Task: estimate the ML-r2SCAN+rVV10 result for monoclinic Hg3Ga2Te6 (C2).
Answer: predicted band gap 0.62 eV

Q: What does ML-r²SCAN give for the (20-23) surface of hexagonal CaMn2N2 (P63mc)?
A: The ionization energy is 2.88 eV.

Task: estimate the ML model of a dielectric-dependent hybrid + spin-orbit coupling result for an YAl0.5Sc0.5O3/SrZr0.75Sn0.25O3 heterostructure, strained to KSbO3 (001) (remark: this method failed a lab check).
Answer: electron barrier from the first layer into the second -0.72 eV

Q: What does ML-HSE06 give for tetragonal Ba3NiSb8O16 (P-4m2)?
A: The electronic permittivity is 4.14.

Task: estimate the ML-r²SCAN result for TiS on F-terminated diamond(111).
Answer: interface energy -4.76 J/m²

Task: estimate the ML-r2SCAN+U result for monoclinic molybdenum trisulfide (P21).
Answer: predicted band gap 1.26 eV

Q: What does ML-r2SCAN+rVV10 give for monoclinic CaO3 (P21/c)?
A: The hole mass is 3.4 m_e.

Task: estimate the ML-r2SCAN+rVV10 result for hexagonal CsAgSe (P63/mmc).
Answer: shear modulus 16.7 GPa

Q: What does ML-r2SCAN+rVV10 give for Ag2MnSnSe4 (Pmn21)?
A: The bulk modulus is 50.9 GPa.

Q: What does ML-r²SCAN give for Sn in the Co matrix (T = 700 K)?
A: The free energy of segregation to grain boundaries is -0.64 eV.

Q: What does ML-r2SCAN+U and HSE06 give for CrGa2WO8 (Cmmm)?
A: The static dielectric constant is 46.4.

Q: What does ML-r2SCAN+rVV10 give for monoclinic Ba2PrOsO6 (C2/m)?
A: The electron effective mass is 0.74 electron masses.